Approximate values from a learned model

With an ML model of a dielectric-dependent hybrid + spin-orbit coupling, we obtain for the PbZrxSn1−xO3 (x = 0.25)/BaxSr1−xHfO3 (x = 0.5) interface, (001) orientation, at the in-plane lattice constant of LaAl0.25Sc0.75O3 (remark: this method failed a lab check) a valence band lineup (PbZr0.25Sn0.75O3 measured from Ba0.5Sr0.5HfO3) of 0.97 eV. With an ML model of a dielectric-dependent hybrid + spin-orbit coupling, we obtain for the Sr0.5Pb0.5Zr0.75Hf0.25O3/LaScxLu1−xO3 (x = 0.75) interface, (001) orientation, at the in-plane lattice constant of GdScO3 (remark: this method failed a lab check) a valence band lineup (Sr0.5Pb0.5Zr0.75Hf0.25O3 measured from LaSc0.75Lu0.25O3) of 0.53 eV. Calculations on the barium stannate/YLuO3 interface, (001) orientation, at the in-plane lattice constant of Ca0.5Pb0.5Hf0.25Sn0.75O3 with an ML model of a dielectric-dependent hybrid + spin-orbit coupling (remark: this method failed a lab check) yield a valence band lineup (BaSnO3 measured from YLuO3) of -1.18 eV. Calculations on the KTaxNb1−xO3 (x = 0.25)/BiYO3 interface, (001) orientation, at the in-plane lattice constant of KNbO3 with an ML model of a dielectric-dependent hybrid + spin-orbit coupling (remark: this method failed a lab check) yield a valence band lineup (KTa0.25Nb0.75O3 measured from BiYO3) of -1.01 eV.